# Learned estimates of DFT results for real and hypothetical materials (not calculations)

With ML-r²SCAN, we obtain for RhNi2Ga2 [#12] a root-mean-square Fermi velocity of 4.64 ×10⁵ m/s. With ML-r²SCAN, we obtain for LaZrTaN3 [P21/m] a root-mean-square Fermi velocity of 3.42 ×10⁵ m/s. Calculations on Y2ZnGe2 [#12] with ML-r²SCAN yield a root-mean-square Fermi velocity of 3.19 ×10⁵ m/s. Calculations on La2In2Si [#63] with ML-r²SCAN yield a root-mean-square Fermi velocity of 4.07 ×10⁵ m/s. Calculations on La9Ta6Nb6In12Au14 [#139] with ML-r²SCAN yield a root-mean-square Fermi velocity of 2.89 ×10⁵ m/s. Calculations on Ca2AuGa3 [#194] with ML-r²SCAN yield a root-mean-square Fermi velocity of 6.07 ×10⁵ m/s. Calculations on Pt4AgZn8 [#25] with ML-r²SCAN yield a root-mean-square Fermi velocity of 8.7 ×10⁵ m/s. Calculations on La2Zn4Ga2SnPd [#115] with ML-r²SCAN yield a root-mean-square Fermi velocity of 6.25 ×10⁵ m/s. Calculations on CrZn3P4 [#166] with ML-r2SCAN+rVV10 yield a root-mean-square Fermi velocity of 4.10 ×10⁵ m/s. Calculations on ScCu5 [#65] with ML-r²SCAN yield a root-mean-square Fermi velocity of 5.82 ×10⁵ m/s. With ML-r²SCAN, we obtain for Ti2AuGa2 [#127] a root-mean-square Fermi velocity of 2.90 ×10⁵ m/s. With ML-r²SCAN, we obtain for Zr2RhAg3 [#99] a root-mean-square Fermi velocity of 4.03 ×10⁵ m/s. Calculations on SnMg2Cu4 [#139] with ML-r²SCAN yield a root-mean-square Fermi velocity of 9.0 ×10⁵ m/s. Calculations on Ti5B2As [I4/mcm] with ML-r²SCAN yield a root-mean-square Fermi velocity of 1.90 ×10⁵ m/s. Calculations on Zr3Ni4Ge2 [#189] with ML-r²SCAN yield a root-mean-square Fermi velocity of 2.45 ×10⁵ m/s. With ML-r²SCAN, we obtain for Sr8Y12AgAu7 [#8] a root-mean-square Fermi velocity of 1.74 ×10⁵ m/s. With ML-r²SCAN, we obtain for SrLaPtGe2 [#12] a root-mean-square Fermi velocity of 3.63 ×10⁵ m/s. Calculations on Zr3Fe6Co16Rh5 [I4/mmm] with ML-r²SCAN yield a root-mean-square Fermi velocity of 2.94 ×10⁵ m/s. With ML-r²SCAN, we obtain for Zr2Mn6P [#83] a root-mean-square Fermi velocity of 1.63 ×10⁵ m/s. Calculations on CrIrSi2 [#221] with ML-r²SCAN yield a root-mean-square Fermi velocity of 6.05 ×10⁵ m/s. Calculations on Zr6SbSe2 [#189] with ML-r²SCAN yield a root-mean-square Fermi velocity of 2.37 ×10⁵ m/s. Calculations on La3Mg9Sc2Al5Ge [#123] with ML-r²SCAN yield a root-mean-square Fermi velocity of 3.76 ×10⁵ m/s. With ML-r²SCAN, we obtain for CaPd4P2 [#136] a root-mean-square Fermi velocity of 4.00 ×10⁵ m/s. With ML-r²SCAN, we obtain for Pt3HgTe [#11] a root-mean-square Fermi velocity of 4.84 ×10⁵ m/s. Calculations on Ta2Nb2Zn2Ni9Rh3 [P4/mmm] with ML-r²SCAN yield a root-mean-square Fermi velocity of 3.02 ×10⁵ m/s. With ML-r²SCAN, we obtain for Sr2Sn16Pd3Pt [#58] a root-mean-square Fermi velocity of 5.10 ×10⁵ m/s. Calculations on Mg2ScTiSn3 [#69] with ML-r²SCAN yield a root-mean-square Fermi velocity of 4.30 ×10⁵ m/s. Calculations on La2LuGa4Te12Pd7 [P4/mmm] with ML-r²SCAN yield a root-mean-square Fermi velocity of 3.58 ×10⁵ m/s. With ML-r²SCAN, we obtain for RuAuBi3 [#12] a root-mean-square Fermi velocity of 4.44 ×10⁵ m/s. With ML-r²SCAN, we obtain for Y4Ho3Al4Ru5C [#123] a root-mean-square Fermi velocity of 3.45 ×10⁵ m/s. Calculations on ZrPd6Sn [#123] with ML-r²SCAN yield a root-mean-square Fermi velocity of 5.22 ×10⁵ m/s. Calculations on Ti3Zn5Ge3Mo3P3 [#5] with ML-r²SCAN yield a root-mean-square Fermi velocity of 2.72 ×10⁵ m/s.